Learned estimates of DFT results for real and hypothetical materials:

Zn2NiWO6 [P21/c], (010) surface by ML-r2SCAN+U -> ionization potential (IP) 6.71 eV
Gd3YHfZr2O11 [P1] by ML-DFT (r2SCAN) -> incompressibility 166 GPa
spinel ZnY2S4, antisite Zn on the S sublattice (Zn_S) by ML-DD-RSH-CAM (remark: further charges may be stable) -> (0/+) level relative to the valence band maximum 2.26 eV
largely disordered CuAg on amorphous ZrO2 with 4.5 O/nm² between them by ML-DFT (r2SCAN) (remark: a learned potential made the glass) -> unrelaxed interfacial separation energy per unit area 2.89 J/m²